Surrogate-model predictions

Q: What does surrogate r2SCAN+rVV10 give for a PtSi(011) (Pnma)/Cu3Sn(100) (Pmmn) stack?
A: The ideal work of separation is 2.14 J/m^2.

Q: What does surrogate r2SCAN+rVV10 give for a Tc(0001) (P63/mmc)/TaSi2(10-10) (P6422) stack?
A: The ideal work of separation is 4.4 J/m^2.

Q: What does surrogate r2SCAN+rVV10 give for Pm-3m CsHgF3(100) on R-3m CdCl2(0001)?
A: The ideal work of separation is 0.3 J/m^2.

Q: What does surrogate r2SCAN+rVV10 give for a PbZrO3(001) (Pbam)/CuCrO2(1-102) (R-3m) stack?
A: The ideal work of separation is 1.8 J/m^2.

Task: estimate the surrogate r2SCAN+rVV10 result for a Cu(100) (Fm-3m)/K2Pt(110) (Fm-3m) stack (remark: this method failed a lab check: work of separation).
Answer: ideal work of separation 1.49 J/m^2

Task: estimate the surrogate r2SCAN+rVV10 result for In(101) in contact with WC-terminated W2C(110) (remark: this method has passed no lab check, and failed one on pairs that react).
Answer: ideal work of separation 2.44 J/m^2

Task: estimate the surrogate r2SCAN+rVV10 result for Re(0001) on ZnO(11−20) (wurtzite structure) (remark: this method failed a lab check: a work of adhesion's change between two substrates).
Answer: ideal work of separation 2 J/m^2

Task: estimate the surrogate r2SCAN+rVV10 result for a TbHg(100) (Pm-3m)/Te(10-10) (P3121) stack (remark: this method failed a lab check: work of separation).
Answer: ideal work of separation 3.03 J/m^2

Task: estimate the surrogate r2SCAN+rVV10 result for NiAl(110) in contact with C54-type TiSi2(001) (remark: this method has passed no lab check, and failed one on pairs that react).
Answer: ideal work of separation 3.17 J/m^2

Task: estimate the surrogate r2SCAN+rVV10 result for a NbAu2(11-20) (P6/mmm)/ThRh3(100) (Pm-3m) stack.
Answer: ideal work of separation 4.41 J/m^2

Q: What does surrogate r2SCAN+rVV10 give for a HfSiO4(101) (I41/amd)/CdF2(111) (Fm-3m) stack?
A: The ideal work of separation is 1.24 J/m^2.

Q: What does surrogate r2SCAN+rVV10 give for a TiGa3(001) (I4/mmm)/ZnSb(100) (Pbca) stack (remark: this method failed a lab check: work of separation)?
A: The ideal work of separation is 1.46 J/m^2.

Task: estimate the surrogate r2SCAN+rVV10 result for a Cs2ZrCl6(100) (Fm-3m)/Cr2O3(01-12) (R-3c) stack.
Answer: ideal work of separation 0.3 J/m^2

Q: What does surrogate r2SCAN+rVV10 give for Pm-3m ErMg(100) on I41/amd Sn(100)?
A: The ideal work of separation is 2.43 J/m^2.

Q: What does surrogate r2SCAN+rVV10 give for a LaAsTe(001) (Pnma)/AlAs(100) (F-43m) stack?
A: The ideal work of separation is 1.16 J/m^2.

Q: What does surrogate r2SCAN+rVV10 give for a W(100) (Pm-3n)/HfS3(001) (P21/m) stack (remark: this method failed a lab check: work of separation)?
A: The ideal work of separation is 2.78 J/m^2.

Q: What does surrogate r2SCAN+rVV10 give for AgMg(110) in contact with Ti-terminated Ti2AlN(0001) (remark: this method has passed no lab check, and failed one on pairs that react)?
A: The ideal work of separation is 3.29 J/m^2.

Q: What does surrogate r2SCAN+rVV10 give for P-3m1 La2O3(0001) on P-3m1 Pr2O2Se(0001)?
A: The ideal work of separation is 2.26 J/m^2.

Task: estimate the surrogate r2SCAN+rVV10 result for Pt(111) in contact with Y-terminated YB2(0001) (remark: this method has passed no lab check, and failed one on pairs that react).
Answer: ideal work of separation 4.83 J/m^2

Task: estimate the surrogate r2SCAN+rVV10 result for Ni(111) in contact with Ti-terminated Ti2SC(0001) (remark: this method has passed no lab check, and failed one on pairs that react).
Answer: ideal work of separation 5.15 J/m^2

Q: What does surrogate r2SCAN+rVV10 give for a TiSi2(010) (Cmcm)/BaMoO3(100) (Pm-3m) stack?
A: The ideal work of separation is 2.93 J/m^2.

Q: What does surrogate r2SCAN+rVV10 give for a ScB12(100) (Fm-3m)/ZrB12(100) (Fm-3m) stack?
A: The ideal work of separation is 5.82 J/m^2.

Q: What does surrogate r2SCAN+rVV10 give for Pd(001) on Nb2C(01−12) (anti-CdI2 structure) (remark: this method has passed no lab check, and failed one on pairs that react)?
A: The ideal work of separation is 4.17 J/m^2.

Task: estimate the surrogate r2SCAN+rVV10 result for Bi(0001) in contact with LaPO4(010) (remark: this method failed a lab check: a work of adhesion's change between two substrates).
Answer: ideal work of separation 0.31 J/m^2